Estimates for ideal, clean interfaces

| Formula | Functional | Remark | Work of separation (WoS) [J/m²] |
|---|---|---|---|
| Pt$_3$Te$_4$(0001)/XeF$_2$(101) | ML-estimated r2SCAN+rVV10 | this method failed a lab check: work of separation | 0.2 |
| TiIr$_3$(111)/MgAu(111) | ML-estimated r2SCAN+rVV10 | - | 2.8 |
| CoAl(111)/MgTe$_2$O$_5$(010) | ML-estimated r2SCAN+rVV10 | this method failed a lab check: work of separation | 1.6 |
| R-3m As(0001) on P-3m1 Ge2Sb2Te5(0001) | ML-estimated r2SCAN+rVV10 | this method failed a lab check: work of separation | 0.3 |
| NbGa$_3$(112)/Sb$_2$Te$_3$(0001) | ML-estimated r2SCAN+rVV10 | this method failed a lab check: work of separation | 0.8 |
| Fd-3m YIr2(100) on Cmcm InI(010) | ML-estimated r2SCAN+rVV10 | this method failed a lab check: work of separation | 2 |
| Pm-3m BaSnO3(100) on Fm-3m Li2S(111) | ML-estimated r2SCAN+rVV10 | - | 1.2 |
| Hf(10$\bar{1}$1)/YP(100) | ML-estimated r2SCAN+rVV10 | - | 2.3 |
| Zr$_2$Si(211)/V$_3$Sb(110) | ML-estimated r2SCAN+rVV10 | - | 4.2 |
| CaMg$_2$Sb$_2$(0001)/PbBr$_2$(001) | ML-estimated r2SCAN+rVV10 | - | 0.7 |
| Co$_2$FeSi(110)/ScRh$_3$(100) | ML-estimated r2SCAN+rVV10 | - | 5 |
| Ag$_2$F(10$\bar{1}$0)/SrNb$_4$O$_6$(001) | ML-estimated r2SCAN+rVV10 | - | 2.2 |